# A fitted model's guesses for known or invented materials (not simulated directly)

At the ML-r²SCAN+rVV10 level, the (001) surface of AgAlSe2 [P-4m2] shows a valence band maximum below the vacuum level of 5.09 eV.
According to ML-r²SCAN+rVV10, Cu3Au(111) on Ta-ended Ta2B(001) (CuAl2 structure) (remark: this method failed a lab check) has an interface separation energy of 4.07 J m⁻².
According to ML-HSE06, a (001)-oriented Ba2P2O7 surface [P-1] (from the bulk band edges) has a valence band maximum below the vacuum level of 7.14 eV.
At the ML-r²SCAN+rVV10 level, Cu3Sn(100) (Pmmn) on Rb2Se(111) (Fm-3m) (remark: this method failed a lab check) shows a work of separation per unit area of 0.36 J m⁻².
According to ML-r²SCAN, crystalline Ta3Pb on amorphous SiO2 (remark: a learned potential made the glass; this method failed a lab check) has an effective metal work function of 4.10 eV.
At the ML-r²SCAN level, amorphous silicon strontium yttrium oxynitride (Si0.44Sr0.33Y0.23O0.912N0.429) (remark: a learned potential made the glass) shows a predicted energy gap including band tails of 3.02 eV.
At the ML-r²SCANh level, CdAg2SiTe3S [Cm] shows a low-frequency dielectric constant of 10.6.
At the ML-HSE06 level, Sr9Cr5O18 (strontium chromium oxide) [R3m] shows a predicted Eg of 2.33 eV.
At the ML-r²SCAN level, Mg3Be10N8 (magnesium beryllium nitride) [P-3m1] (temperature: 300) shows an isotope-pure κph at T = 300 K, averaged over directions (BTE, r2SCAN) of 21.2 W m-1 K-1.
According to ML-HSE06, amorphous Si54Ta38La8 oxynitride with 20% N (remark: a learned potential made the glass) has a predicted energy gap including band tails of 3.78 eV.
At the ML-r²SCAN level, a (001)-oriented Sr2GeO4 surface [Pnma] (from the bulk band edges) shows a valence band maximum below the vacuum level of 4.94 eV.
At the ML-r²SCAN level, Al12O17 [R3m] shows an effective hole mass of 3.7 m₀.
According to ML-r²SCAN, K3TeO3F3 [R3] has an electron effective mass of 0.79 m₀.
At the ML-r²SCAN level, CsSi8H [P2/m] shows an electron effective mass of 0.34 m₀.
At the ML-r²SCAN level, ScNi8 intermetallic [I4/mmm] shows a shear modulus μ of 85 GPa.
According to ML-r²SCAN+rVV10, Cs4TaNb3Se12 [Pm] has a predicted Eg of 0.70 eV.
At the ML-r²SCAN level, the (210) surface of MnRuP [Pnma] shows a r²SCAN adsorption energy of NH3 of -1.09 eV.
According to ML-r²SCAN, a film of Tc3Ti on a-HfSiO4 (remark: a learned potential made the glass; this method failed a lab check) has an effective metal work function of 4.22 eV.
According to ML-DD-RSH-CAM, interstitial hydrogen in Ca3BiN (calcium bismuth nitride) [Pm-3m] (remark: further charges may be stable) has a donor level (+/0) above Ev of 0.98 eV.
According to ML-r²SCAN, Mn2LiAs2 (manganese lithium arsenide) [I4/mmm] has a bulk modulus K of 40.7 GPa.
According to ML-r²SCAN with HSE06's shift, amorphous B78Mo22 oxynitride with 14% N (remark: a learned potential made the glass; this method failed a lab check) has a predicted E_Tauc of 3.93 eV.
At the ML model of a dielectric-dependent hybrid with spin–orbit coupling level, the β-Al0.5In0.5GaO3/β-Al1.25Ga0.75O3 interface, (010) orientation, at the in-plane lattice constant of β-Al1.25Ga0.75O3 (remark: this method failed a lab check) shows a conduction band offset of the second layer with respect to the first layer of 1.63 eV.
According to ML-r²SCAN, the (11-1) surface plane of Ba4Mg3Au2 intermetallic [C2/m] has a work function Φ of 2.40 eV.
At the ML-r²SCAN level, H28C31S3O4 [P-1] shows an electron effective mass of 9.5 m₀.